A fitted model's guesses for known or invented materials:

Within ML-vdW-DF-cx, ScBi3S2O4 (space group P-3) is found to have a ΔE$_{f}$ of -1.56 eV per atom.
HfGe2 on ZnO(0001) was studied in ML-r2SCAN meta-GGA, where its interface energy per unit area equals -2.89 J m-2.
Cs$_{6}$LiSn$_{2}$SeI$_{9}$ (space group Pbcn, No. 60) was studied in ML-r2SCAN+rVV10, where its static dielectric constant equals 10.4.
Within ML-r2SCAN+D3, a-Se-Ge-S-As-Ga (27 at.% Ge, 14 at.% S, 13 at.% As and 13 at.% Ga, balance Se) (remark: a learned potential made the glass) is found to have an energy of formation of -0.24 eV per atom.
Ta$_{2}$CN (space group R-3m, No. 166) was studied in ML-r2SCAN, quasi-harmonic to first order, where its r2SCAN-calculated average linear thermal expansivity at T = 300 K equals 6.2 ×10⁻⁶ K⁻¹.
Within ML-HSE06 hybrid DFT, NbC$_{2}$H$_{6}$TeCl$_{5}$ (space group Cmc2$_{1}$, No. 36) is found to have an estimated energy band gap of 2.39 eV.
A neutral V$_{\mathrm{O}}$ center in BaPtSbO$_{6}$ (space group P312, No. 149) (oxygen-rich environment) was studied in ML-r2SCAN meta-GGA, where its ΔE$_{f}$ equals 1.69 eV.
Al0.6875Ga0.3125P/In0.1875Ga0.8125As on GaAs(001) was studied in ML-HSE06 + SOC (remark: this method failed a lab check), where its CBO (second layer − the first layer) equals -0.02 eV.
Within ML-HSE06 hybrid DFT, a V$_{\mathrm{Pt}}$ center in Na$_{2}$PtSe$_{2}$S (space group Cmc2$_{1}$, No. 36) (remark: further charges may be stable) is found to have a (0/-) acceptor level above the valence band of 1.08 eV.
Within ML-r2SCAN on a learned potential's paths, Sn migration by the interstitial mechanism in Ba2Sn (space group Fm-3m) (path: the easiest) is found to have a barrier height for migration of 0.72 eV.
Within ML-r2SCAN meta-GGA, the (011) surface of La2AgSbO6 (space group P21/c) is found to have a surface energy γ of 0.95 J m-2.
Within an ML model of a dielectric-dependent hybrid + SOC, K0.5Na0.5Ta0.75Nb0.25O3/LaAl0.75Sc0.25O3 on KTa0.25Sb0.75O3(001) (remark: this method failed a lab check) is found to have a VBO (first layer − the second layer) of -0.08 eV.
Within ML-r2SCAN meta-GGA, Rb$_{16}$Hg$_{7}$PdF$_{32}$ (space group P4/mmm, No. 123) is found to have an effective hole mass of 3.4 m_e.
A missing H atom in AgBe₃N₂H₆S (space group P1̄, triclinic) was studied in ML-HSE06 hybrid DFT (remark: further charges may be stable), where its (+/0) donor level above the valence band equals 1.61 eV.
Within an ML model of a dielectric-dependent hybrid + SOC, the Ca$_{0.5}$Pb$_{0.5}$Hf$_{0.5}$Ti$_{0.5}$O$_{3}$–YAl$_{0.5}$In$_{0.5}$O$_{3}$ heterointerface grown on KTaO$_{3}$(001) (remark: this method failed a lab check) is found to have a CBO (second layer − the first layer) of 1.63 eV.
Na5Tb4Ge4O16F (space group I-4) was studied in ML-r2SCAN meta-GGA, where its G equals 48.3 GPa.
a-Se-Al-Ge (20 at.% Al and 16 at.% Ge, balance Se) was studied in ML-r2SCAN+D3 (remark: a learned potential made the glass), where its energy of formation equals -0.52 eV per atom.
In0.5625Ga0.4375As0.9375P0.0625/In0.4375Al0.5625As0.75P0.25 on AlAs(001) was studied in ML-HSE06 + SOC (remark: this method failed a lab check), where its VBO (first layer − the second layer) equals 0.45 eV.
amorphous Al2Mg2O5 on InP was studied in ML-r2SCAN with hybrid band edges (remark: a learned potential made the glass; this method failed a lab check), where its electron injection barrier equals 2.51 eV.
the (20-1) AcAlO$_{3}$ surface (space group C2/m, No. 12) was studied in ML-DFT (PBEsol), where its ionization potential equals 5.52 eV.
Within ML-r2SCAN meta-GGA, C$_{20}$H$_{38}$N$_{2}$O$_{8}$ (space group P-1, No. 2) (remark: without LO-TO splitting) is found to have a highest phonon wavenumber at q = 0 (without LO–TO splitting) of 3152 cm^-1.
Within an ML model of a dielectric-dependent hybrid + SOC, the β-Al$_{0.5}$In$_{0.25}$Ga$_{1.25}$O$_{3}$–β-Al$_{1.25}$In$_{0.5}$Ga$_{0.25}$O$_{3}$ heterointerface grown on β-Al$_{0.75}$Ga$_{1.25}$O$_{3}$(001) (remark: this method failed a lab check) is found to have a VBO (first layer − the second layer) of 0.14 eV.
Cs$_{3}$TaV$_{4}$As$_{2}$O$_{17}$ (space group P-1, No. 2) was studied in ML-r2SCAN+U, where its K$_{0}$ equals 26.6 GPa.
Na2Al3AgO6 (space group C2/m) was studied in ML-r2SCAN, quasi-harmonic to first order, where its r2SCAN-calculated average linear thermal expansivity at T = 300 K equals 10.2 ×10⁻⁶ K⁻¹.